Surrogate-model predictions for real and hypothetical materials

Calculations on Cr₂Se₅Zr (space group #12) (at a temperature of 300 K) with ML-r²SCAN+rVV10 yield a lattice contribution to thermal conductivity in the isotopically pure limit of 5 W/m·K.
With ML-r²SCAN, we obtain for BaCa3La4Y6Ru4Pt2 (space group R3m) a predicted band gap of 0.0 eV.
Calculations on a P₄SiSnZn₂(100) slab (space group #82) with an ML model of the study of adsorption in HSE06+D4 (starting from r²SCAN's structures) yield an energy of adsorption of oxygen from D4-corrected HSE06 of -1.1 eV.
With ML-r²SCAN+rVV10 with HSE06 band edges, we obtain for 1L GeS in contact with 1T-TaSe₂ (remark: this method failed a lab check) a Schottky barrier height for electrons of 1.8 eV.
With ML-r²SCAN+rVV10, we obtain for C₁₂H₁₆MgN₆O₂S₂ (space group #2) a bulk modulus B of 15 GPa.
With ML-r²SCAN+rVV10, we obtain for Ce23Ga24 (space group R-3m) a predicted band gap of 0.0 eV.
With ML-HSE06, we obtain for Nb on Sn's site in Sn3N4 (space group Fd-3m) (remark: further charges may be stable) a (+1/0) donor level above the valence band of 1.6 eV.
Calculations on Cu₂Rh₃ (space group #11) with ML-r²SCAN yield a heat of formation of 0.0 eV/atom.
With ML-r²SCAN+U and PBEsol+U, we obtain for O₉Sn₂Sr₃Ti (space group #5) a low-frequency dielectric constant of 33.
With ML-r²SCAN, we obtain for GaIrRh₆ (space group #123) a bulk modulus B of 273 GPa.
Calculations on amorphous Mg63Sn21Ag16 oxide with ML-r²SCAN+rVV10 (remark: a learned potential made the glass) yield a mass density of 4.8 g/cm³.
With ML-r²SCAN+rVV10, we obtain for GeSbTe (space group Pnna) an electron band mass of 0.4 m0.
With ML-r²SCAN+rVV10, we obtain for a Rh(111) coating on La₂O₃(0001) (remark: this method failed a lab check) a work of separation of 1.4 J/m².
Calculations on Yb2Al4B17C2 (space group Pbca) with ML-PBEsol+SOC yield a room-temperature resistivity of 36 uOhm cm.
Calculations on a Nb(Sr) center in AcO₆SbSr₂ (space group #14) (optimal growth conditions for forming the defect) with ML-r²SCAN with HSE06 band edges (remark: further charges may be stable) yield a defect formation energy E^f for a mid-gap Fermi level of 2.0 eV.
With ML-r²SCAN with hybrid band edges, after melting in r²SCAN, we obtain for an amorphous Ti₀.₇Ca₀.₃O₁.₇ gate dielectric on Si (remark: this method failed a lab check) a ΔE_c (insulator minus the semiconductor) of 0.5 eV.
Calculations on amorphous GeO₁.₅₃N₀.₃₁₃ with ML-HSE06 (remark: a learned potential made the glass) yield a predicted band gap E_g including band-tail states of 3.7 eV.
With ML-r²SCAN, we obtain for a Ga₃Ge₂(001) slab (space group #5) a vacuum work function of 4.5 eV.
With ML-r²SCAN+rVV10, we obtain for LaMgSb2Pt15 (space group Cc) a bulk modulus B of 205 GPa.
Calculations on Ca5IBr4F5 (space group P4/n) with ML-HSE06 yield a predicted band gap of 5.4 eV.
With ML-r²SCAN+rVV10 with HSE06 band edges, we obtain for an Ag(111) (Fm3̄m) contact to FeP₂(001) (Pnnm), coincidence cell 4 (remark: this method failed a lab check) a Schottky barrier height for electrons of 0.9 eV.
With ML-r²SCAN+U+rVV10, we obtain for a Gd₃MoO₇(120) slab (space group #19) an IP of 4.7 eV.
With ML-r²SCAN+rVV10 with HSE06 band edges, we obtain for 1L SnS₂ in contact with Fe(110) (remark: this method failed a lab check) a Schottky barrier height for electrons of 0.8 eV.
Calculations on CdF₆GaNa (space group #9) with ML-r²SCAN yield a hole mass of 11 m0.
With ML-r²SCAN, we obtain for a-SiAlTaOxNy (Si:Al:Ta = 67:28:5, O:N = 65:35) (remark: a learned potential made the glass) a predicted band gap E_g including band-tail states of 3.2 eV.
Calculations on a W(Ta) center in AgO₃Ta (space group #167) with ML-HSE06 (remark: further charges may be stable) yield a (+1/0) donor level above the valence band of 2.9 eV.
With ML-r²SCAN, we obtain for an Al₃C₂Ge₂N₃(0001) slab (space group #160) an IP of 5.2 eV.
With ML-r²SCAN, we obtain for CuPd₅Pt₆ (space group #71) a bulk modulus B of 223 GPa.
Calculations on AlAs0.875P0.125/In0.125Ga0.875As0.6875P0.3125 on AlAs(110) with ML-HSE06+SOC (remark: this method failed a lab check) yield a conduction band step from the first layer to the second layer of -0.1 eV.
Calculations on amorphous Ga2Sr2O5 on GaN with ML-r²SCAN with hybrid band edges (remark: a learned potential made the glass; this method failed a lab check) yield a ΔE_c (insulator minus the semiconductor) of 1.1 eV.
With ML-r²SCAN, we obtain for one boron and one silicon atom with their lattice sites swapped in B₄₁Si₁₅ (space group #1) (charge: 0) a total energy change on exchanging the positions of two nearby atoms of 0.4 eV.
Calculations on 1L WSi₂N₄ in contact with Pb(110) with ML-r²SCAN+rVV10 with HSE06 band edges (remark: this method failed a lab check) yield a Schottky barrier height for electrons of 0.6 eV.